## hexagonal LiFe₂Rh₃O₈ (P6̄2m, no. 189)
ML-r2SCAN+U and HSE06 results
εs: 13.4

## rhombohedral PoTe₃O₁₂ (R3̄, no. 148)
ML-DFT (r2SCAN) results
εs: 16.5

## monoclinic C₃H₈AgN₅O₂ (P2₁, no. 4)
ML-DFT (r2SCAN) results
εs: 5.02

## trigonal RbCr(SO₄)₂ (P3̄, no. 147)
ML-r2SCAN+U and HSE06 results
εs: 5.83